Machine-learning estimates, not calculations

Calculations on a complex of an In-for-Ti substitution and a Mg-for-Ti substitution in anatase O$_{2}$Ti with ML-predicted HSE06 yield an E$_{bind}$ for In$_{\mathrm{Ti}}^{-1}$ + Mg$_{\mathrm{Ti}}^{0}$ ⇌ (In$_{\mathrm{Ti}}$–Mg$_{\mathrm{Ti}}$)$^{-1}$ (positive if bound) of 0.26 eV.

With ML-predicted HSE06, we obtain for a complex of a Ta-for-Ga substitution and a vanadium interstitial defect in beta-Ga$_{2}$O$_{3}$ an E$_{bind}$ for Ta$_{\mathrm{Ga}}^{0}$ + vanadium$_{\mathrm{i}}^{+1}$ ⇌ (Ta$_{\mathrm{Ga}}$–vanadium$_{\mathrm{i}}$)$^{+1}$ (positive if bound) of 0.51 eV.

Calculations on a complex of a substitutional Ag impurity and a substitutional Au impurity in Si with ML-predicted HSE06 yield an E$_{bind}$ for Ag$_{\mathrm{Si}}^{0}$ + Au$_{\mathrm{Si}}^{+1}$ ⇌ (Ag$_{\mathrm{Si}}$–Au$_{\mathrm{Si}}$)$^{+1}$ (positive if bound) of 1.63 eV.

With estimated HSE06, we obtain for S migration by the vacancy mechanism in YF3 (space group Pnma) (orthorhombic, on F's site, paired with a vacancy of F, charge 0) a migration barrier of 1.12 eV.